Estimates from a network trained on simulations for real and hypothetical materials

With ML-r²SCANh, we obtain for monoclinic Y4Ta12O35S [Cm] a ΔEf of -3.25 eV/atom.

With ML-r2SCAN, we obtain for monoclinic Cu4As3Sb [Pm] a ΔEf of 0.03 eV/atom.